# Neural-network predictions for possibly hypothetical materials (not first-principles results)

With ML-r2SCAN, we obtain for YBe2Ga [Pmma] a cohesive energy (E_coh) of 4.00 eV atom⁻¹.

Calculations on Sr2Ga3O8 [P-1] with ML-r2SCAN yield a cohesive energy (E_coh) of 4.86 eV atom⁻¹.

Calculations on Au3Pt3Pd2 [C2/m] with ML-r2SCAN yield a cohesive energy (E_coh) of 4.44 eV atom⁻¹.

With ML-r2SCAN, we obtain for Hf2Zr3P2 [C2/m] a cohesive energy (E_coh) of 6.19 eV atom⁻¹.

With ML-r2SCAN, we obtain for Ra2P2Cl6 [P21/c] a cohesive energy (E_coh) of 3.65 eV atom⁻¹.

Calculations on ScHf3Pd2 [Pmc21] with ML-r2SCAN yield a cohesive energy (E_coh) of 5.78 eV atom⁻¹.

With ML-r2SCAN, we obtain for C8H2CdCl2O4 [P21/c] a cohesive energy (E_coh) of 5.26 eV atom⁻¹.

With ML-r2SCAN, we obtain for Y2InIr4Ge3 [P-4m2] a cohesive energy (E_coh) of 5.85 eV atom⁻¹.